Within ML-r2SCAN meta-GGA, InGaTeO2 (Cmc21, #36) is found to have an electronic permittivity by r2SCAN of 6.48.

K2ThSeS2 (C2/m, #12) was studied in ML-r²SCAN and r²SCAN+rVV10, where its electronic permittivity equals 4.27.

Within ML-r2SCAN meta-GGA, ZnCa2WN4 (Pbca, #61) is found to have an electronic permittivity by r2SCAN of 5.35.

Within ML-HSE06 hybrid DFT, K3BS3 (P21/c, #14) is found to have an electronic permittivity of 3.16.

Within ML-r²SCAN+U and HSE06, K4Ni3F10 (I4/mmm) is found to have an electronic permittivity of 2.18.

Within ML-r2SCAN meta-GGA, Li2CaTiO4 (I-42m, #121) is found to have an electronic permittivity of 3.36.

Na3PdSc3O8 (R-3m, #166) was studied in ML-HSE06 hybrid DFT, where its electronic permittivity equals 3.75.

Ca3SiOS4 (I4/mcm, #140) was studied in ML-r2SCAN meta-GGA, where its electronic permittivity by r2SCAN equals 4.65.